Surrogate-model predictions

Within estimated r2SCAN+rVV10, Immm Ti3B4(001) on Cmcm CrB(111) is found to have a work of separation of 4.16 J/m².

ZrW2 (110) on Ca3SiO (100) was studied in estimated r2SCAN+rVV10 (remark: this method failed a lab check: work of separation), where its work of separation equals 1.84 J/m².

hexagonal La (0001) on RuTe2 (110) was studied in estimated r2SCAN+rVV10 (remark: this method failed a lab check: work of separation), where its work of separation equals 2.75 J/m².

HfB12 (110) on NiSi (111) was studied in estimated r2SCAN+rVV10, where its work of separation equals 3.93 J/m².

Within estimated r2SCAN+rVV10, I4/mmm NbGa3(001) on Fm-3m ScB12(110) is found to have a work of separation of 3.44 J/m².

TaNi3 (001) on CuGaSe2 (110) was studied in estimated r2SCAN+rVV10 (remark: this method failed a lab check: work of separation), where its work of separation equals 2.11 J/m².

NdCd (110) on CsH (110) was studied in estimated r2SCAN+rVV10 (remark: this method failed a lab check: work of separation), where its work of separation equals 0.78 J/m².

Within estimated r2SCAN+rVV10, Fd-3m MgCu2(100) on P-3m1 SrZn2P2(0001) (remark: this method failed a lab check: work of separation) is found to have a work of separation of 1.66 J/m².